Approximate values from a learned model for possibly hypothetical materials (not calculations).

Calculations on the a-Zn0.9Hf0.1O1.1/monolayer MoS2 interface with ML-r²SCAN with hybrid band edges (remark: a learned potential made the glass; this method failed a lab check) yield a ΔEc (Zn0.9Hf0.1O1.1 relative to MoS2) of 0.8 eV.
With ML-r²SCAN with hybrid band edges, we obtain for the a-Nb0.9Tb0.1O1.75N0.44/GaAs interface (remark: a learned potential made the glass; this method failed a lab check; 4f levels left out) a ΔEc (Nb0.9Tb0.1O1.75N0.44 relative to GaAs) of 0.3 eV.
Calculations on the a-Y0.8Zn0.2O1.4/4H-SiC interface with ML-r²SCAN with hybrid band edges (remark: a learned potential made the glass; this method failed a lab check) yield a ΔEc (Y0.8Zn0.2O1.4 relative to 4H-SiC) of -0.4 eV.
Calculations on amorphous Ga2Zn2O5 on GaN with ML-r²SCAN with hybrid band edges (remark: a learned potential made the glass; this method failed a lab check) yield a ΔEc (Ga2Zn2O5 relative to GaN) of 0.0 eV.
Calculations on the a-Al0.7Sn0.3O1.2N0.3/SiGe interface with ML-r²SCAN with hybrid band edges (remark: a learned potential made the glass; this method failed a lab check) yield a ΔEc (Al0.7Sn0.3O1.2N0.3 relative to SiGe) of 0.3 eV.
Calculations on the a-Zr0.6Y0.4O1.8/Ge interface with ML-r²SCAN with hybrid band edges (remark: a learned potential made the glass; this method failed a lab check) yield a ΔEc (Zr0.6Y0.4O1.8 relative to Ge) of 2.4 eV.
Calculations on the a-La0.8Hf0.2O1.16N0.29/4H-SiC interface with ML-r²SCAN with hybrid band edges (remark: a learned potential made the glass; this method failed a lab check) yield a ΔEc (La0.8Hf0.2O1.16N0.29 relative to 4H-SiC) of 0.0 eV.
Calculations on the a-Zn0.8Hf0.2O0.87N0.22/Ge interface with ML-r²SCAN with hybrid band edges (remark: a learned potential made the glass; this method failed a lab check) yield a ΔEc (Zn0.8Hf0.2O0.87N0.22 relative to Ge) of 0.6 eV.